Surrogate-model predictions for materials that may not exist

formula; space group; functional; result
triclinic C₂₈H₂₈Cu₂Cl₂N₆S₂; #2; ML-r2SCAN + SOC; conduction spin splitting coefficient α 0.0000 eV Å
trigonal KNaCrO₄; #156; ML-r2SCAN shifted to the HSE06 gap; efficiency of an ideal solar cell 0.5 μm thick by direct absorption 0.0 %